ML estimates for real and hypothetical materials (not calculations).

ML-r²SCAN predicts that Cu2P7 in Cmcm (temperature: 300) has a direction-averaged phonon thermal conductivity of the isotopically pure crystal at 300 K from the Boltzmann transport equation with r2SCAN of 2.45 W/(m·K).

ML-r²SCAN+rVV10 predicts that AgLaSSe in Cm (absolute temperature 300 K) has an isotopically pure lattice thermal conductivity of 1.20 W/(m·K).

ML-r²SCAN predicts that Al2CaC2 in I4/mmm (absolute temperature 300 K) has an isotopically pure lattice thermal conductivity of 21.1 W/(m·K).

ML-r²SCAN predicts that NaScO2 in P3 has a direction-averaged phonon thermal conductivity of the isotopically pure crystal at 300 K from the Boltzmann transport equation with r2SCAN of 5.7 W/(m·K).

ML-r²SCAN gives AlLa5Si2O13 in P21/m (absolute temperature 300 K) an isotopically pure lattice thermal conductivity of 1.89 W/(m·K).

ML-r²SCAN gives Dy2O3 in P-62m a direction-averaged phonon thermal conductivity of the isotopically pure crystal at 300 K from the Boltzmann transport equation with r2SCAN of 5.3 W/(m·K).

ML-r²SCAN+rVV10 predicts that ordered CdTe0.25Se0.75 in R3m has a direction-averaged phonon thermal conductivity of the isotopically pure crystal at 300 K from the Boltzmann transport equation with r2SCAN of 3.5 W/(m·K).

ML-r²SCAN+rVV10 predicts that Zr2AtBr5 in P4/mcc (absolute temperature 300 K) has an isotopically pure lattice thermal conductivity of 1.50 W/(m·K).